Values estimated by a neural network for real and hypothetical materials (not first-principles results)

Formula, Space group, Case, Functional, Remark, Result
monoclinic Fe3GaO, P2/m, -, ML-r²SCAN, -, single-crystal elastic constant C66 60.9 GPa
tetragonal PdIn2, I4/mmm, -, ML-r²SCAN, -, single-crystal elastic constant C44 31.4 GPa
SrSbMn2O6, I4mm, -, ML-r2SCAN+U, -, smallest principal plasma frequency 0.87 eV
orthorhombic NaCrTiO4, Pnma, 300 K, ML-r²SCAN, -, 90% thermal conductivity accumulation frequency 267 cm⁻¹
Y2In2Co2As3N3, F-43m, -, ML-r²SCAN, -, μ_0M 0.026 T
orthorhombic RbLi2ThAsCO4, Ibca, -, ML-r2SCAN shifted to the HSE06 gap, -, energy at which direct absorption first reaches 1 per micrometre 3.76 eV
tetragonal Zr5Ni, P4/mmm, -, ML-r²SCAN, -, single-crystal elastic constant C11 163 GPa
trigonal CdIBr, P3m1, -, ML-r2SCAN + SOC, -, valence-band spin-splitting energy 0.51 meV
tetragonal Cs3PdF5, P4/mbm, -, ML-r2SCAN shifted to the HSE06 gap, -, RI (long-wavelength limit) 1.562
hexagonal GaN, P63mc, "Zr at the Ga position (ZrGa), at the allowed chemical potentials that minimize its formation energy", ML-r2SCAN with HSE06 band edges, further charges may be stable, formation energy at the VBM for charge state 0 2.53 eV
tetragonal SrGaSb10O16, P4/mmm, -, ML-r²SCAN, -, interband imaginary permittivity ε″ at 0.5 eV 2.26
CoAlSe3, R3m, -, ML-r2SCAN+rVV10, -, estimated smallest direct gap 1.17 eV
cubic Sr6ZrSe8, Fm-3m, -, ML-r2SCAN+rVV10, -, theoretical minimum κ_L 0.522 W/mK
P4/nmm LaOCl(001) on Pnma NdGaO3(100), -, -, ML-r2SCAN+rVV10 with HSE06 band edges, 4f levels left out, conduction band step from the substrate to the film 0.02 eV
Hg0.5625Cd0.4375S0.75Se0.25/In0.125Al0.8125Ga0.0625As0.5Sb0.5 on InP(001), -, -, ML-HSE06 + SOC, -, estimated E_g(second layer) 1.52 eV
rhombohedral Ca6Sr7, R-3m, -, ML-r²SCAN, -, density of states at the Fermi level 0.90 per eV per atom
monoclinic CaYCr3Au2, C2/m, -, ML-r²SCAN, -, interband imaginary permittivity ε″ at 0.5 eV 40.9
monoclinic C8Li10N4OS2, P21, -, ML-r2SCAN+rVV10, -, single-crystal elastic constant C13 23 GPa
tetragonal Fr3K2Tl5F16, I4/mcm, -, ML-HSE06, -, normal-incidence reflectivity from ε_∞ 0.0545
"CdS0.375Se0.5625Te0.0625–GaSb0.375As0.625 heterointerface, strained to InAs (001)", -, -, ML-HSE06 + SOC, -, estimated E_g(second layer) 0.318 eV
monoclinic Na3AlF6, P21/c, -, ML-HSE06, -, normal-incidence reflectivity from ε_∞ 0.0240
Tb2RhPd3Sb4, P-4m2, -, ML-r²SCAN, -, reflectance at 450 nm 46.7 %
CInN2, I-42d, -, ML-GW (G₀W₀@r2SCAN), -, estimated smallest direct gap including spin–orbit coupling (SOC) 3.07 eV
Tl5Se2I, I4/mcm, -, ML-r2SCAN+rVV10 and r2SCAN, -, electron–LO-phonon coupling constant α_e 0.90